Machine-learning estimates, not calculations

Within ML-r2SCAN+rVV10, the BiTi₈O₇ (010)/MgIn₂S₄ (100) interface (remark: this method failed a lab check: work of separation) is found to have an interface separation energy of 1.25 J m-2.

Within ML-r2SCAN+rVV10, the YbSi₂ (11-20)/Be (0001) interface is found to have an interface separation energy of 1.72 J m-2.

Fm-3m HfB12(110) on Pm-3n W(100) was studied in ML-r2SCAN+rVV10, where its interface separation energy equals 5.49 J m-2.

Within ML-r2SCAN+rVV10, the Ta₂Te₃ (20-1)/MgS (100) interface (remark: this method failed a lab check: work of separation) is found to have an interface separation energy of 0.27 J m-2.

P-3m1 Ta2C(10-10) on I4/mmm NbPd3(001) was studied in ML-r2SCAN+rVV10, where its interface separation energy equals 5.74 J m-2.

Within ML-r2SCAN+rVV10, R-3m NiCl2(0001) on C2/c LaNbO4(110) is found to have an interface separation energy of 0.36 J m-2.

Within ML-r2SCAN+rVV10, the Ti (0001)/Hf₅Si₃ (0001) interface is found to have an interface separation energy of 4.24 J m-2.

the TaAs (103)/InBi (001) interface was studied in ML-r2SCAN+rVV10, where its interface separation energy equals 0.66 J m-2.

the GdAlO₃ (001)/AgAlTe₂ (110) interface was studied in ML-r2SCAN+rVV10, where its interface separation energy equals 0.97 J m-2.

the TiRu (110)/Ta₂Si (211) interface was studied in ML-r2SCAN+rVV10, where its interface separation energy equals 4.85 J m-2.

the CuAl₂ (211)/hexagonal Co (0001) interface was studied in ML-r2SCAN+rVV10, where its interface separation energy equals 3.69 J m-2.

the WS₂ (0001)/Zn₂PN₃ (100) interface was studied in ML-r2SCAN+rVV10, where its interface separation energy equals 0.43 J m-2.

Within ML-r2SCAN+rVV10, the Zr₂Si (211)/PbF₂ (111) interface (remark: this method failed a lab check: work of separation) is found to have an interface separation energy of 2.03 J m-2.

Within ML-r2SCAN+rVV10, the CuAl (11-2)/MoGe₂ (001) interface is found to have an interface separation energy of 3.28 J m-2.

the GaSb (100)/Sc₂S₃ (001) interface was studied in ML-r2SCAN+rVV10, where its interface separation energy equals 0.63 J m-2.

the AlSb (100)/LiAlSi (100) interface was studied in ML-r2SCAN+rVV10, where its interface separation energy equals 2.17 J m-2.